Surrogate-model predictions

We ran surrogate r2SCAN+rVV10 on Nb(110)/fluorite-structured NiSi2(111) (remark: this method has passed no lab check, and failed one on pairs that react) and found that its interface separation energy is 3.63 J m⁻².
When hexagonal Mg(10-10) on top of trigonal TiTe2(0001) is calculated with surrogate r2SCAN+rVV10, the work of separation per unit area is 0.83 J m⁻².
We ran surrogate r2SCAN+rVV10 on Y(0001)/β-YF3-structured YF3(111) (remark: this method failed a lab check: a work of adhesion's change between two substrates) and found that its interface separation energy is 1.21 J m⁻².
We ran surrogate r2SCAN+rVV10 on face-centered cubic Ni(100) on top of cubic ZrOS(110) (remark: this method failed a lab check: work of separation) and found that its work of separation per unit area is 2.25 J m⁻².
When Pca21 ZrO2(100) on I4/mmm Ca4P2O(001) is calculated with surrogate r2SCAN+rVV10, the work of separation per unit area is 1 J m⁻².
We ran surrogate r2SCAN+rVV10 on tetragonal Ta3B2(110) on top of hexagonal MoC(11-20) and found that its work of separation per unit area is 4.89 J m⁻².
We ran surrogate r2SCAN+rVV10 on R-3m As(0001) on P6/mmm HfB2(0001) and found that its work of separation per unit area is 2.18 J m⁻².
We ran surrogate r2SCAN+rVV10 on C15 PrMg2(111) on top of fcc Pd(110) and found that its work of separation per unit area is 4.21 J m⁻².
We ran surrogate r2SCAN+rVV10 on tetragonal NbTe4(111) on top of monoclinic Nb2Se(100) and found that its work of separation per unit area is 1.25 J m⁻².
We ran surrogate r2SCAN+rVV10 on orthorhombic SrSnO3(010) on top of cubic GaAs(110) and found that its work of separation per unit area is 1.31 J m⁻².
We ran surrogate r2SCAN+rVV10 on cubic ScSb(100) on top of rhombohedral RbSmS2(0001) (remark: this method failed a lab check: work of separation) and found that its work of separation per unit area is 0.24 J m⁻².
We ran surrogate r2SCAN+rVV10 on cubic Nb3Sn(100) on top of cubic LaRh2(100) and found that its work of separation per unit area is 4.3 J m⁻².
When orthorhombic YSi(010) on top of orthorhombic MoO3(100) is calculated with surrogate r2SCAN+rVV10 (remark: this method failed a lab check: work of separation), the work of separation per unit area is 3.09 J m⁻².
When cubic Ca(100) on top of cubic LuMg(100) is calculated with surrogate r2SCAN+rVV10, the work of separation per unit area is 1.28 J m⁻².
When orthorhombic Cu3Sn(001) on top of trigonal MgBe2N2(10-11) is calculated with surrogate r2SCAN+rVV10 (remark: this method failed a lab check: work of separation), the work of separation per unit area is 0.77 J m⁻².
When Sr(001)/B-ended aluminium diboride-structured ZrB2(0001) is calculated with surrogate r2SCAN+rVV10 (remark: this method has passed no lab check, and failed one on pairs that react), the interface separation energy is 3.03 J m⁻².